Surrogate-model predictions for materials that may not exist

At the ML-DFT (r2SCAN) level, Sr5Au2O8 (I4/mmm) shows an energy separation to the next conduction band of 1.1 eV.
According to ML-r²SCAN+rVV10 shifted to the HSE06 gap, F₃NpO (P4₂/mnm) has an index of refraction along c at a wavelength of 589 nm of 1.8.